However they are worded, all statements below give machine-learned estimates of the named method's results, not calculations or measurements. Some random noise has been added.

The value we adopt for the estimated HSE06 pairing energy (neutral defects, > 0 is attractive) of the V_As-Cu_i complex in gallium(III) arsenide is 2.4 eV.
In the estimated HSE06 description of a Cu–Mn defect pair (Cu(Hf)–Mn(Si)) in hafnon (HfSiO₄), the binding energy for neutral defects (energy cost of separating the pair) is 2.4 eV.
Turning to a nearest-neighbor Sb(Si)–Li(i) pair in silicon, the estimated HSE06 E_bind (energy cost of separating the pair) for neutral defects amounts to 0.62 eV.
The predicted binding energy (positive if they attract) (between neutral defects) for interstitial S next to interstitial vanadium in diamond cubic Si (Fd-3m), using estimated HSE06, is about 0.90 eV.
For the separation energy per unit area (after relaxation, impurity kept on the side that minimizes the energy) of the Mo(110)/rock salt-type NaCl(110) interface with B impurities at 9.1e14 cm⁻² (remark: not checked against measurements), estimated r2SCAN yields 0.5 J/m².
We consider the Pd-Pt pair (Pdᵢ–Ptᵢ) in elemental silicon (Si), for which the estimated HSE06 binding energy for neutral pair from neutral constituents (positive means attraction) is 0.98 eV.
For the Cr interstitial at the a-ScTaO4/Si(001) interface (remark: an idealized interface; a learned potential made the glass), estimated r2SCAN gives the dopant segregation energy (positive if the dopant prefers the semiconductor interior to every interface site) as 0.0 eV.
The short answer is that the estimated HSE06 binding energy (positive if they attract) (between neutral defects) for a Ru interstitial defect adjacent to Be replacing Ge in zinc blende Si₀.₅Ge₀.₅ (ordered alloy structure) is 2.07 eV.
Here the binding energy (positive if they attract) (between neutral defects) for a defect pair of Cr in an interstitial position and a N-for-S substitution in molybdenite (molybdenum disulfide) (No. 194) is given by estimated HSE06 as 1.9 eV.
For substitutional Se at the interface of Si(111) with an overlayer of Bi (remark: an idealized interface), the estimated r2SCAN segregation energy (final minus initial energy as the dopant leaves the semiconductor interior for the best interface site) is -1.7 eV.
For a system consisting of H on Ge's site next to interstitial H in zinc-blende SiGe (F-43m, an ordered alloy), the estimated HSE06 binding energy (positive if they attract) (between neutral defects) is 2.7 eV.
If you need the relaxed work of adhesion for the Sn(100)/rock salt-type HfN(001) stack with H impurities at 9.8e14 cm⁻² between the layers (remark: this method has passed no lab check, and failed one on pairs that react), estimated r2SCAN+rVV10 gives 1.4 J/m².
Note on the interface between Ir(111) and rutile-type RuO2(110) containing S at a dose of 7.7e14 cm^-2 (remark: this method has passed no lab check, and failed one on pairs that react): interfacial work of separation (both surfaces relaxed, impurity retained by the one that binds it more strongly) with estimated r2SCAN+rVV10 is 0.4 J/m².
For Si on a host lattice site in the interfacial region of a-La2O3/Ge(001) (remark: an idealized interface; a learned potential made the glass), we find the estimated r2SCAN interfacial segregation energy to be -2.0 eV.
